Estimates for ideal, clean interfaces

{"formula": "Pm-3m NdCd(111) on P-3m1 Ge2As2Te5(0001)", "xc": "ML-r²SCAN+rVV10", "remark": "this method failed a lab check: work of separation", "work of separation [J/m²]": 2.02}
{"formula": "Pmn21 Cu3PSe4(010)/Fm-3m NaI(110)", "xc": "ML-r²SCAN+rVV10", "work of separation [J/m²]": 0.36}
{"formula": "Im-3m Na(100)/I4/mmm Cs2HgO2(001)", "xc": "ML-r²SCAN+rVV10", "remark": "this method failed a lab check: work of separation", "work of separation [J/m²]": 0.55}
{"formula": "Fm-3m Cu(110) on P63/mmc Cd(10-11)", "xc": "ML-r²SCAN+rVV10", "work of separation [J/m²]": 2.41}
{"formula": "film of Al(111) on NbN(110) (rock salt type)", "xc": "ML-r²SCAN+rVV10", "remark": "this method has passed no lab check, and failed one on pairs that react", "work of separation [J/m²]": 3.2}
{"formula": "C2/m Pt3Si(11-1)/P4mm BaTiO3(100)", "xc": "ML-r²SCAN+rVV10", "remark": "this method failed a lab check: work of separation", "work of separation [J/m²]": 1.36}
{"formula": "Cmcm V2B3(010)/Pnma HfSi(001)", "xc": "ML-r²SCAN+rVV10", "work of separation [J/m²]": 3.65}
{"formula": "Pbam Y4C5(110)/I222 Ag2BaSnS4(001)", "xc": "ML-r²SCAN+rVV10", "remark": "this method failed a lab check: work of separation", "work of separation [J/m²]": 1.41}
{"formula": "Fm-3m Co2FeAl(100)/R-3m PtTe(0001)", "xc": "ML-r²SCAN+rVV10", "work of separation [J/m²]": 2.16}
{"formula": "Fm-3m Pd(111)/R-3c Ba3W2O9(01-12)", "xc": "ML-r²SCAN+rVV10", "remark": "this method failed a lab check: work of separation", "work of separation [J/m²]": 0.79}
{"formula": "Im-3m Mo(111)/Fm-3m Al(111)", "xc": "ML-r²SCAN+rVV10", "work of separation [J/m²]": 3.96}
{"formula": "Cmcm ZrTe5(021)/Fm-3m KBr(110)", "xc": "ML-r²SCAN+rVV10", "remark": "this method failed a lab check: work of separation", "work of separation [J/m²]": 0.18}
{"formula": "F-43m VFeSb(110)/Pbam Ca2SnO4(111)", "xc": "ML-r²SCAN+rVV10", "work of separation [J/m²]": 1.66}
{"formula": "P63/mmc AuSn(10-11)/P-62m Pd2Si(0001)", "xc": "ML-r²SCAN+rVV10", "work of separation [J/m²]": 2.08}
{"formula": "Fm-3m BaS(100) on Fm-3m Rb2S(110)", "xc": "ML-r²SCAN+rVV10", "work of separation [J/m²]": 0.38}
{"formula": "Pnnm CuSe2(010)/I4/mmm TiGa3(101)", "xc": "ML-r²SCAN+rVV10", "work of separation [J/m²]": 1.96}
{"formula": "C2/m NbTe2(10-1) on Pnma Ca2Ge(001)", "xc": "ML-r²SCAN+rVV10", "remark": "this method failed a lab check: work of separation", "work of separation [J/m²]": 0.89}
{"formula": "P63/mmc Sr(10-10)/Pm-3m YAg(110)", "xc": "ML-r²SCAN+rVV10", "work of separation [J/m²]": 1.2}
{"formula": "film of V(110) on BeAl2O4(101) (olivine type)", "xc": "ML-r²SCAN+rVV10", "remark": "this method failed a lab check: a work of adhesion's change between two substrates", "work of separation [J/m²]": 2.18}
{"formula": "Pnma TiB(101)/P-3m1 Mg3Sb2(0001)", "xc": "ML-r²SCAN+rVV10", "remark": "this method failed a lab check: work of separation", "work of separation [J/m²]": 2.47}
{"formula": "P-6m2 MoP(10-11) on Pm-3m TaIr3(100)", "xc": "ML-r²SCAN+rVV10", "work of separation [J/m²]": 4.81}
{"formula": "I41md NbP(101)/Pm-3m YPt3(110)", "xc": "ML-r²SCAN+rVV10", "work of separation [J/m²]": 4.01}
{"formula": "C2/c LuNbO4(110)/Immm CsS(011)", "xc": "ML-r²SCAN+rVV10", "work of separation [J/m²]": 0.96}
{"formula": "R-3m Bi(01-12) on Pmc21 ScAlN2(100) [wurtzite (11-20)]", "xc": "ML-r²SCAN+rVV10", "remark": "this method failed a lab check: work of separation", "work of separation [J/m²]": 0.78}
{"formula": "film of Be(0001) on KCl(001) (rock salt type)", "xc": "ML-r²SCAN+rVV10", "remark": "this method failed a lab check: a work of adhesion's change between two substrates", "work of separation [J/m²]": 0.31}
{"formula": "Pm-3m TbMg(110) on F-43m GaN(110)", "xc": "ML-r²SCAN+rVV10", "remark": "this method failed a lab check: work of separation", "work of separation [J/m²]": 2.7}
{"formula": "P63mc CdSe(10-10)/Fm-3m BaS(100)", "xc": "ML-r²SCAN+rVV10", "work of separation [J/m²]": 0.57}
{"formula": "I-42d SiO2(101)/Pnma Ca2Ge(100)", "xc": "ML-r²SCAN+rVV10", "work of separation [J/m²]": 2.3}
{"formula": "P213 CoSi(100) on I-42d CdGeAs2(101)", "xc": "ML-r²SCAN+rVV10", "remark": "this method failed a lab check: work of separation", "work of separation [J/m²]": 1.44}
{"formula": "Cmcm ZrGe2(010)/Fm-3m NaCl(110)", "xc": "ML-r²SCAN+rVV10", "remark": "this method failed a lab check: work of separation", "work of separation [J/m²]": 0.41}
{"formula": "Pm-3m Ni3Si(111) on R-3m Sb(0001)", "xc": "ML-r²SCAN+rVV10", "work of separation [J/m²]": 1.61}
{"formula": "Pm-3m VRh3(111)/P63/mmc MoS2(0001)", "xc": "ML-r²SCAN+rVV10", "remark": "this method failed a lab check: work of separation", "work of separation [J/m²]": 1.78}